Surrogate-model predictions for possibly hypothetical materials (not first-principles results):

## BiF₃ in Pnma, (010)-oriented surface
ML-DFT-r2SCAN results
ESS − EV (filled surface states): 0.174 eV

## RbHTeOF4 in P21, (001) surface
ML-DFT-r2SCAN results
ESS − EV (filled surface states): 0.145 eV

## BiRb₂Te₄ in P4/nnc, (110)-oriented surface
ML-r²SCAN+rVV10 results
ESS − EV (filled surface states): 0.132 eV

## SrSnO₃ in I4/mcm, (101)-oriented surface
ML-DFT-r2SCAN results
ESS − EV (filled surface states): 0.277 eV

## NiMnV₄O₁₂ in P1, (011)-oriented surface
ML-r²SCAN+U results
ESS − EV (filled surface states): 0.341 eV

## cubic Sr₂ZnMoO₆, (100)-oriented surface
ML-DFT-r2SCAN results
ESS − EV (filled surface states): 0.221 eV

## RbBiO₃ in Pn3̄, (111)-oriented surface
ML-DFT-r2SCAN results
ESS − EV (filled surface states): 0.314 eV

## LiSbF₆ in Fm3̄m, (110)-oriented surface
ML-DFT-r2SCAN results
ESS − EV (filled surface states): 0.64 eV

## ZnInBO4 in Cmcm, (010) surface
ML-DFT-r2SCAN results
ESS − EV (filled surface states): 0.74 eV

## Ni₂P₂O₇ in C2/m, (111)-oriented surface
ML-r²SCAN+U results
ESS − EV (filled surface states): 0.473 eV

## Rb₃U₃Ge₂O₁₃ in P6̄2c, (101̄2)-oriented surface
ML-DFT-r2SCAN results
ESS − EV (filled surface states): 0.500 eV

## SO₂ in P2₁2₁2₁, (011)-oriented surface
ML-DFT-r2SCAN results
ESS − EV (filled surface states): 0.289 eV

## C₂₄H₄₀N₂O₁₂ in P1̄, (100)-oriented surface
ML-DFT-r2SCAN results
ESS − EV (filled surface states): 0.159 eV

## Ca₂SiO₄ in Fddd, (001)-oriented surface
ML-DFT-r2SCAN results
ESS − EV (filled surface states): 0.526 eV

## Rb₃VO₄ in Pnma, (011)-oriented surface
ML-DFT-r2SCAN results
ESS − EV (filled surface states): 0.382 eV

## BaAlSeF in P4/nmm, (102)-oriented surface
ML-DFT-r2SCAN results
ESS − EV (filled surface states): 0.188 eV

## InF₃ in P6/mmm, (213̄0)-oriented surface
ML-DFT-r2SCAN results
ESS − EV (filled surface states): 1.99 eV

## Hf₃Cu₂SnO₈ in Imm2, (100)-oriented surface
ML-DFT-r2SCAN results
ESS − EV (filled surface states): 0.191 eV

## PdSiF₆ in R3̄, (101̄1)-oriented surface
ML-DFT-r2SCAN results
ESS − EV (filled surface states): 0.456 eV

## C8H8TiN4O2S2 in P21/c, (001) surface
ML-r²SCAN+rVV10 results
ESS − EV (filled surface states): 0.158 eV

## Sc₂BeS₄ in Fd3̄m, (100)-oriented surface
ML-r²SCAN+rVV10 results
ESS − EV (filled surface states): 0.217 eV

## SrFe₂(SeO₃)₄ in P2₁/m, (113̄)-oriented surface
ML-r²SCAN+U results
ESS − EV (filled surface states): 0.369 eV

## MgCd₂BeTe₄ in I4̄, (110)-oriented surface
ML-r²SCAN+rVV10 results
ESS − EV (filled surface states): 0.204 eV

## BeH2 in P42/mnm, (110) surface
ML-DFT-r2SCAN results
ESS − EV (filled surface states): 0.489 eV